Machine-learning estimates for materials that may not exist (not simulated directly)

When La$_2$YCr$_2$P$_5$O$_{20}$ (P-1) is calculated with ML-r2SCAN+U and HSE06, the ε$_s$ is 10.5.
When SrCo$_{12}$ (I4/mmm) is calculated with ML-r2SCAN meta-GGA, the shear elastic modulus is 55 GPa.
We ran ML-r2SCAN meta-GGA on the gallium–strontium anti-site defect pair in Sr$_4$GaSi$_3$ (Pmm2) (charge: 0) and found that its formation energy of a close antisite pair is 3.37 eV.
When Hf$_3$Al$_6$Ga$_2$As$_2$O$_{23}$ (R3) is calculated with ML-r2SCAN meta-GGA, the shear elastic modulus is 129 GPa.
We ran ML-r2SCAN meta-GGA on glassy Zr$_{0.4}$Fe$_{0.13}$Si$_{0.34}$B$_{0.13}$ (remark: a learned potential made the glass) and found that its ΔE$_f$ is -0.46 eV atom⁻¹.
When a Sb (0001)/Bi$_2$O$_3$ (−101) stack is calculated with ML-r2SCAN+rVV10 with HSE06 band edges, the n-type barrier height is 1.89 eV.
When cubic TiN (100) grown on fcc Ag (100) is calculated with ML-r2SCAN+rVV10 (remark: this method failed a lab check), the interfacial work of separation is 1.26 J/m^2.
When a lithium vacancy (VLi) in LiAlSiTe$_2$Se$_2$ (C2) is calculated with ML-HSE06 hybrid DFT (remark: further charges may be stable), the (0/−1) thermodynamic transition level above the valence band edge is 0.39 eV.
We ran ML-DFT (PBEsol) on ZrMn11B (P3m1) and found that its shear elastic modulus is 98 GPa.
When Hf$_8$C$_5$N$_5$ (P6$_3$/mcm) is calculated with ML-r2SCAN, quasi-harmonic to first order, the r²SCAN orientation-averaged coefficient of linear thermal expansion at 300 K is 5.9 ppm/K.
We ran ML-r2SCAN+rVV10 with HSE06 band edges on zircon-type YVO$_4$ (100) on a cubic InP (111)A substrate, fit 2 and found that its VBM of YVO$_4$ relative to InP is -3.67 eV.
We ran an ML model of a dielectric-dependent hybrid with spin–orbit coupling on the interface of NaTaO$_3$ with SrHfO$_3$, (001) orientation, at the in-plane lattice constant of K$_{0.5}$Ag$_{0.5}$TaO$_3$ (remark: this method failed a lab check) and found that its VBM of NaTaO$_3$ relative to SrHfO$_3$ is 0.25 eV.
When a Mn$_8$Si$_{12}$Ge$_3$As(0001) slab (R3c) is calculated with ML-r2SCAN meta-GGA, the surface energy is 1.28 J/m^2.
We ran an ML model of the study of a defect (r2SCAN, against HSE06's band edges) on a native oxygen interstitial (O$_\text{i}$) in FeTiO$_3$ (ferrous titanate) (R-3) (remark: further charges may be stable) and found that its E$_{form}$ (mid-gap Fermi level, growth conditions favoring the defect) is 1.90 eV.
We ran ML-r2SCAN meta-GGA on Cs13Rb2Tl4F19 (C2) and found that its predicted bandgap energy is 4.51 eV.
When EuOs2Sc2 (I4/mmm) is calculated with ML-r2SCAN meta-GGA (remark: without LO-TO splitting), the highest-frequency Γ mode without LO–TO splitting is 258 cm-1.
When Sn-doped Al at 700 K is calculated with ML-r2SCAN meta-GGA, the segregation free energy at grain boundaries (ΔF$_{seg}$) is -0.66 eV.
We ran ML-r2SCAN meta-GGA on SrMgB$_2$O$_5$ (P2$_1$/c) (300 K) and found that its lattice thermal conductivity κ$_l$ in the absence of isotopic disorder is 2.49 W/m-K.
When a dilute Pt impurity in Mo (molybdenum) (Pm-3n) is calculated with ML-r2SCAN meta-GGA, the solution energy E$_{sol}$ (elemental solute reference) is -0.48 eV.
When GaAs0.5625Sb0.4375/Si on Sn(001) is calculated with ML-HSE06 with spin–orbit coupling (remark: this method failed a lab check), the CBM of Si relative to GaAs$_{0.5625}$Sb$_{0.4375}$ is -0.61 eV.
When bilayer PTeO$_4$(OH) is calculated with ML-r2SCAN+rVV10 (remark: this method failed a lab check), the work of adhesion is 0.359 J/m^2.
When a cubic Pd$_3$Sn (111)/orthorhombic NdRhO$_3$ (011) stack is calculated with ML-r2SCAN+rVV10 with HSE06 band edges (remark: this method failed a lab check; 4f levels left out), the n-type barrier height is 1.18 eV.
When SrY$_3$Mo$_4$Cl$_{16}$ (I4/mmm) is calculated with ML-r2SCAN+rVV10, the conduction-band effective mass is 4.2 m_e.
We ran ML-r2SCAN+rVV10 with HSE06 band edges on cubic Ge (110) on a tetragonal CdSnAs$_2$ (101) substrate and found that its VBM of Ge relative to CdSnAs$_2$ is 0.32 eV.
We ran ML-r2SCAN with HSE06 band edges on Li on Zn's site in Mg3ZnO4 (Pmmm) (remark: further charges may be stable) and found that its (0/−1) thermodynamic transition level above the valence band edge is 0.67 eV.
We ran ML-HSE06 with spin–orbit coupling on In0.375Ga0.625P/GaAs0.1875P0.8125 on AlAs0.0625P0.9375(001) (remark: this method failed a lab check) and found that its CBM of GaAs$_{0.1875}$P$_{0.8125}$ relative to In$_{0.375}$Ga$_{0.625}$P is 0.05 eV.
When a Ni (111)/NiSi$_2$ (111) stack is calculated with ML-r2SCAN+rVV10 (remark: this method failed a lab check), the interfacial work of separation is 3.68 J/m^2.
We ran ML-r2SCAN+rVV10 with HSE06 band edges on tetragonal CdZnTe$_2$ (100) [zincblende (110)] on a trigonal SrMg$_2$As$_2$ (0001) substrate and found that its VBM of CdZnTe$_2$ relative to SrMg$_2$As$_2$ is -0.17 eV.
When Sc2Pa6InCo3Sn2Sb6 (P4/nmm) is calculated with ML-r2SCAN, quasi-harmonic to first order, the r²SCAN orientation-averaged coefficient of linear thermal expansion at 300 K is 9.8 ppm/K.
When V$_2$OCl$_4$ (P-1) is calculated with ML-r2SCAN+U and HSE06, the ε$_s$ is 6.8.
We ran ML-r2SCAN meta-GGA on glassy silicon boron oxynitride (B/(Si+B) = 0.27, N/(N+O) = 0.4) (remark: a learned potential made the glass) and found that its static k value is 5.08.
When Nb3Zn6Ni4C (Pnn2) is calculated with ML-r2SCAN meta-GGA, the shear elastic modulus is 74 GPa.